Neural-network predictions for possibly hypothetical materials (not first-principles results)

We ran ML-r2SCAN on the (010) surface plane of K6La6MnPd11S26 (Pc) (from the bulk band edges) and found that its EA is 3.80 eV.
When the (001) surface plane of NaIn5Te8 (P-42m) (from the bulk band edges) is calculated with ML-HSE06, the EA is 3.58 eV.
When the (0001) surface plane of MgSc2Se4 (R3m) (from the bulk band edges) is calculated with ML-r2SCAN+rVV10, the EA is 4.40 eV.
We ran ML-r2SCAN+rVV10 on the (11-1) surface of Cd3Ga16HgSb16S4 (P1) (from the bulk band edges) and found that its EA is 4.32 eV.
When the (100) surface plane of SnSeS3 (P2_1/c) (from the bulk band edges) is calculated with ML-r2SCAN+rVV10, the EA is 4.17 eV.
We ran ML-r2SCAN on the (111) surface plane of Bi2(CO3)3 (I2_13) (from the bulk band edges) and found that its EA is 2.88 eV.
We ran ML-HSE06 on the (10-2) surface plane of Ba4Nb2O9 (P-1) (from the bulk band edges) and found that its EA is 0.48 eV.
When the (11-2) surface plane of ThAs2Cl2 (C2/m) (from the bulk band edges) is calculated with ML-r2SCAN+rVV10, the EA is 4.34 eV.
When the (130) surface plane of Ba(N3)2 (Fddd) (from the bulk band edges) is calculated with ML-HSE06, the EA is 1.88 eV.
When the (010) surface plane of AgInTeS (Cc) (from the bulk band edges) is calculated with ML-r2SCAN, the EA is 4.81 eV.
We ran ML-r2SCAN+rVV10 on the (100) surface plane of ordered MgTe0.25Se0.75 (P-43m) (from the bulk band edges) and found that its EA is 3.72 eV.
When the (001) surface of La2ScCrS6 (P21/c) (from the bulk band edges) is calculated with ML-HSE06, the EA is 3.56 eV.
We ran ML-r2SCAN+rVV10 on the (0001) surface plane of Be2Sb2Se5 (P-3m1) (from the bulk band edges) and found that its EA is 4.43 eV.
We ran ML-HSE06 on the (001) surface of Ba3(AsS4)2 (P21/c) (from the bulk band edges) and found that its EA is 2.54 eV.
When the (010) surface of Ba4Bi(CN2)N3 (P21/c) (from the bulk band edges) is calculated with ML-r2SCAN, the EA is 1.22 eV.
We ran ML-HSE06 on the (110) surface plane of CsSnBi (C222_1) (from the bulk band edges) and found that its EA is 2.05 eV.
We ran ML-r2SCAN+rVV10 on the (001) surface of AgAlSe2 (P-1) (from the bulk band edges) and found that its EA is 4.11 eV.
When the (0001) surface plane of Na3P (P6_3/mmc) (from the bulk band edges) is calculated with ML-r2SCAN+rVV10, the EA is 1.81 eV.
We ran ML-r2SCAN+rVV10 on the (100) surface plane of Mg2CdSeTe2 (Cmc2_1) (from the bulk band edges) and found that its EA is 3.82 eV.
We ran ML-HSE06 on the (11-20) surface plane of CaGa9ZrO15(BO3) (P6_3/m) (from the bulk band edges) and found that its EA is 3.08 eV.
When the (001) surface plane of CuBa(OH)3I (P2_1/m) (from the bulk band edges) is calculated with ML-r2SCAN+rVV10, the EA is 3.29 eV.
When the (2-1-14) surface plane of LaAl3F12 (P3_112) (from the bulk band edges) is calculated with ML-r2SCAN+rVV10, the EA is 3.43 eV.
When the (011) surface of BeB2C2 (Pmmn) (from the bulk band edges) is calculated with ML-r2SCAN, the EA is 4.54 eV.
We ran ML-HSE06 on the (001) surface plane of Sr2TiGeO6 (P4/mmm) (from the bulk band edges) and found that its EA is 2.06 eV.